A fitted model's guesses for real and hypothetical materials (not calculations).

| formula | symmetry | theory | remark | highest optical phonon frequency at Γ [cm^-1] |
|---|---|---|---|---|
| NpNa2TeO7 | Ama2 | ML-r2SCAN meta-GGA | without LO-TO splitting | 830 |